Source of all values: a machine-learned model estimating the named method's output, not calculations or measurements. Some random noise has been added.

For rutile GeO2 with an extra F atom between lattice sites sitting right next to substitutional Sb on the O site, the defect-pair binding energy (all species neutral, positive for attraction) at the ML-predicted HSE06 level of theory is 2.9 eV.
We report the ML-predicted HSE06 defect binding energy (pair and separate parts all uncharged, positive means bound) for the W-on-Ge substitution next to a single Co atom replacing Ge in germanium as about 1.11 eV.
The value we adopt for the ML-predicted HSE06 complex binding energy (sum of the two neutral formation energies minus that of the neutral pair) of rutile GeO2 with Be occupying one Ge site sitting right next to an extra Fe atom between lattice sites is about 5.87 eV.
Note on the V3Ir/Ge(001) heterointerface hosting interstitial Na (remark: an idealized interface): segregation energy with ML-predicted r2SCAN is -1.6 eV.
The ML-predicted r2SCAN number for the segregation energy of one Se atom in place of a host Ge atom at the junction of amorphous La2O3 and Ge(001) (remark: an idealized interface; a learned potential made the glass) is about -1.2 eV.
We consider the Na(110)/TiO2-ended cubic perovskite-type SrTiO3(001) stack with Cl impurities at 5.8e14 cm⁻² between the layers (remark: not checked against measurements), for which the ML-predicted r2SCAN work of adhesion (energy per area to part the interface into relaxed surfaces, leaving the impurity where the energy is lower) is 1.60 J/m2.
Result for one S atom in place of a host Si atom at the junction of amorphous AlO1.29N0.14 and Si(001) (remark: an idealized interface; a learned potential made the glass), ML-predicted r2SCAN level, interface segregation energy (referenced to the dopant inside the semiconductor, negative if the best interface site attracts it): about 0.2 eV.
For the relaxed work of separation of the Sn(100)/PtSi(111) (MnP structure) boundary decorated with an amount of O equivalent to 0.93 ML (remark: this method has passed no lab check, and failed one on pairs that react), ML-predicted r2SCAN+rVV10 yields 0.8 J/m².
